Surrogate-model predictions

rhombohedral perovskite LaAlO3, nearest-neighbour configuration of substitutional Ta on the La site and Zn substituting for Al | estimated HSE06 | binding energy at E_F = the conduction band's bottom: 0.03 eV
cubic BN, Cu on the B site next to Se substituting for N | estimated HSE06 | fixed-charge binding energy (q = 0): 1.56 eV
MgO (Fm-3m), complex of Mn substituting for Mg and a F_i interstitial | ML-estimated HSE06 (remark: shallow levels aren't counted) | -1/-2 thermodynamic level (from VBM): 6.1 eV
4H-SiC, Pt on Si's site next to Zn on Si's site | estimated HSE06 | charge-conserving binding energy for Pt_Si(-1) + Zn_Si(-2) → Pt_Si–Zn_Si(-3): -0.62 eV
zinc-blende GaP, La_Ga-Na_i pair | ML-predicted HSE06 | pair binding energy (La_Ga(0) + Na_i(+1) → La_Ga–Na_i(+1)): 0.17 eV
HfZrO4 (Pc), complex of manganese substituting for hafnium and a vacancy on the zirconium site, an ordered alloy | estimated HSE06 | energy released by the reaction Mn_Hf(+1) + v_Zr(0) → Mn_Hf–v_Zr(+1): 0.6 eV
zinc-blende GaAs (F-43m), Nb atom occupying a Ga site paired with O replacing an As atom | ML-estimated HSE06 | binding energy of the pair in charge state +1: 0.89 eV
alpha-Al2O3, Fe_Al-Zr_Al pair | ML-HSE06 (remark: shallow levels aren't counted) | ε(+1/0) measured down from the conduction band edge: 4.68 eV